Surrogate-model predictions

{"compound": "alpha-Al2O3", "space_group": "R-3c, no. 167", "system": "(Cu_i–Hf_Al) defect complex", "method": "ML-estimated HSE06", "complex binding energy (positive if bound) for (Hf_Al-Cu_i)^{-} from Hf_Al^{0} + Cu_i^{-} [eV]": 1.84}
{"compound": "diamond-cubic Ge", "space_group": "Fd-3m, no. 227", "system": "(O_i–K_i) defect complex", "method": "ML-HSE06", "complex binding energy (positive if bound) for (K_i-O_i)^{+} from K_i^{+} + O_i^{0} [eV]": 0.39}
{"compound": "4H-SiC", "system": "(Sn_C–Cl_C) defect complex", "method": "ML-predicted HSE06", "complex binding energy (positive if bound) for (Cl_C-Sn_C)^{3+} from Cl_C^{3+} + Sn_C^{0} [eV]": 0.1}
{"compound": "monoclinic HfO2", "space_group": "P21/c, no. 14", "system": "(Nb_Hf–Na_Hf) defect complex", "method": "ML-predicted HSE06", "complex binding energy (positive if bound) for Fermi level at the host's own trapped hole's level [eV]": -0.4}
{"compound": "low quartz (SiO2)", "system": "(Fe_i–S_O) defect complex", "method": "ML-estimated HSE06", "complex binding energy (positive if bound) for (S_O-Fe_i)^{2+} from S_O^{+} + Fe_i^{+} [eV]": 0.36}
{"compound": "monoclinic ZrO2", "space_group": "P21/c", "system": "B on Zr's site next to interstitial F", "method": "ML-predicted HSE06", "complex binding energy (positive if bound) for (B_Zr-F_i)^{0} from B_Zr^{0} + F_i^{0} [eV]": 1.73}
{"compound": "Si-I", "system": "(Zn_Si–O_Si) defect complex", "method": "estimated HSE06", "complex binding energy (positive if bound) for neutral defects [eV]": 3.04}